Estimated by a model fitted to DFT

Formula  Symmetry  System  Theory  Remark  -4/-6 level, VBM-referenced [eV]
monoclinic HfO2  P21/c  nitrogen interstitial beside lithium in place of one hafnium atom  estimated HSE06  shallow levels aren't counted  4.31